Calculated results with some random noise added

approximate HSE06 hybrid DFT gives Sn migration by the interstitial mechanism in HfO2 (P21/c) (monoclinic, charge +4) an energy barrier for migration within the (1̄ 0 2) plane of 2.51 eV.

approximate r2SCAN meta-GGA predicts that Hᵢ migration in rock-salt tantalum monocarbide has a migration energy (Em) for three-dimensional transport of 0.65 eV.